Learned estimates of DFT results for real and hypothetical materials:

## AgMg2InTe4 (space group I-42m), Al atom occupying a Mg lattice site
ML-hybrid DFT (HSE06) results
remark: further charges may be stable
trap level E_t − E_v (1+/0): 2.01 eV

## Cd2SnSiAs4 (space group I-4), In atom occupying a Cd lattice site
ML-r2SCAN+rVV10 with HSE06 band edges results
remark: further charges may be stable
trap level E_t − E_v (1+/0): 0.89 eV

## Ba3WO6 (space group R-3), Nd atom occupying a Ba lattice site
ML-hybrid DFT (HSE06) results
remark: further charges may be stable; 4f levels left out
trap level E_t − E_v (1+/0): 3.81 eV

## NaNdS2 (space group R-3m), native Na interstitial
ML-r2SCAN+rVV10 with HSE06 band edges results
remark: further charges may be stable; 4f levels left out
trap level E_t − E_v (1+/0): 2.95 eV

## AgCd2GaSe4 (space group I-42m), In atom occupying a Cd lattice site
ML-DD-RSH-CAM results
remark: further charges may be stable
trap level E_t − E_v (1+/0): 1.93 eV

## SrCa2Se3 (space group P-3m1), Gd atom occupying a Ca lattice site
ML-r2SCAN+rVV10 with HSE06 band edges results
remark: further charges may be stable; 4f levels left out
trap level E_t − E_v (1+/0): 2.94 eV

## CuInSe2 (space group I-42d), Pt atom occupying a Cu lattice site
ML-r2SCAN with HSE06 band edges results
remark: further charges may be stable
trap level E_t − E_v (1+/0): 0.51 eV

## Mg3V2O8 (space group R-3m), H interstitial
ML-r2SCAN with HSE06 band edges results
remark: further charges may be stable
trap level E_t − E_v (1+/0): 3.11 eV